Estimates, from a fitted model

# ML-estimated elastic stiffness constant C11 [GPa]; ML-estimated Debye characteristic temperature [K]; ML-estimated formation enthalpy [eV per atom]; ML-estimated atomic volume Ω [Å³]
Ca9Ge3In2N4 110 350 -0.84 22
MgSb 72 250 -0.37 27
YbVSi (Im-3m) 150 280 -0.56 18.5
YI6Cd6 35 130 -0.75 34
LuN2 370 410 -1.12 11.2
TbSbO4 280 420 -2.68 12.9
PtO1.9Se0.1 300 340 -0.61 11.6
K2MoF6 46 280 -2.92 15.7